Estimates for ideal, clean interfaces

hexagonal TlInS2 (10-12) covered by L12 CuAu3 (110) by ML-predicted r²SCAN+rVV10 (remark: this method failed a lab check: work of separation) → work of separation per unit area 1.3 J/m²
hexagonal V2AlC (0001) covered by hexagonal Nb5N6 (0001) by ML-predicted r²SCAN+rVV10 → work of separation per unit area 2.45 J/m²
tetragonal SnO (001) covered by orthorhombic ScGe2 (021) by ML-predicted r²SCAN+rVV10 (remark: this method failed a lab check: work of separation) → work of separation per unit area 0.72 J/m²
monoclinic PbTi3O7 (001) covered by monoclinic LuTaO4 (010) by ML-predicted r²SCAN+rVV10 → work of separation per unit area 1 J/m²
tetragonal AgInSe2 (103) covered by cubic InAs (110) by ML-predicted r²SCAN+rVV10 → work of separation per unit area 0.75 J/m²
Mg (0001) bonded to orthorhombic perovskite-structured LaScO3 (001) by ML-predicted r²SCAN+rVV10 (remark: this method failed a lab check: a work of adhesion's change between two substrates) → interface separation energy 1.05 J/m²
tetragonal HfSiS (001) covered by TaN (11-20) [P-6m2] by ML-predicted r²SCAN+rVV10 → work of separation per unit area 1.64 J/m²
cubic LaRh2 (100) covered by hexagonal Ru (0001) by ML-predicted r²SCAN+rVV10 → work of separation per unit area 3.63 J/m²
anti-ThCr2Si2-type Gd2BiO2 (103) covered by tetragonal CoPt (001) by ML-predicted r²SCAN+rVV10 → work of separation per unit area 2.54 J/m²
antiperovskite Ti3AlC (100) covered by hexagonal NbN (10-10) by ML-predicted r²SCAN+rVV10 → work of separation per unit area 4.38 J/m²
L12 CuAu3 (100) covered by bcc Mo (100) by ML-predicted r²SCAN+rVV10 → work of separation per unit area 3.64 J/m²
cubic ZnSe (110) covered by CaCu5-type ThIr5 (10-10) by ML-predicted r²SCAN+rVV10 (remark: this method failed a lab check: work of separation) → work of separation per unit area 2.11 J/m²
tetragonal CuInS2 (110) covered by orthorhombic Ru5Si3 (110) by ML-predicted r²SCAN+rVV10 (remark: this method failed a lab check: work of separation) → work of separation per unit area 2.21 J/m²
P42/nmc Nb4O5(100) on P4/mmm FeNi(101) by ML-predicted r²SCAN+rVV10 → work of separation per unit area 3.2 J/m²
fcc Au (100) covered by cubic HfRu (100) by ML-predicted r²SCAN+rVV10 → work of separation per unit area 4.21 J/m²
Im-3m W(110) on I4/mmm La2BiO2(103) by ML-predicted r²SCAN+rVV10 → work of separation per unit area 1.95 J/m²